Estimates, from a fitted model

ML-estimated formation enthalpy [eV/atom]:
Li4SiTe4 (space group No. 62) -0.84
NaCuClO (space group R3m) -1.37
CsN3O3 -0.49
CsXe2F5 -1.17
As2Ba8O13 -2.77
Fe1.977As0.0021P0.0119O3 -1.71
CuGa -0.13
RhBe3 -0.44
Ir17Gd2 -0.22
KSbI3Br -0.83
Al4Tm -0.32
Ga3SmCs4O8 -2.32
RbTlO2 (space group No. 119) -1.15
Tm2Sr2O5 -3.59
Ni5CoYb (space group No. 123) -0.23
Fe2GeO5 -1.77
Sn0.5904Ge2.3616Pd0.954Au2.094 -0.19
Ru4Sn12Eu -0.29
TaCe 0.02
Cd2As6 -0.04
HfSe -1.28
Se3SiZn -0.70
KInCl4 -1.67
Si3As4 (space group No. 176) -0.12
GaHoNi2 (space group No. 225) -0.56
SiBi 0.04
K2TeBr4 -1.28
Cu0.46Li0.46Co2.07S4 -0.58
KS2 -0.80
Ce0.5Nd0.5O1.9 -3.76
WLi3N3 -0.76
H2SO3 (space group No. 14) -1.04